Rough figures, taken from calculations and perturbed at random

ZnTe (space group F-43m), Ge migration by the interstitial mechanism, zinc-blende, charge +2; approximate HSE06; migration barrier (in all three dimensions): 1.68 eV
elemental silicon (Si), diffusion of Si-site Ga via Si vacancies, neutral, unpaired electrons: 1; approximate r²SCAN; migration barrier (in all three dimensions): 1.09 eV